## tetragonal Ba3ZrIn4 (space group P4/mmm, tetragonal)
ML-r2SCAN results
cohesive energy: 3.10 eV atom⁻¹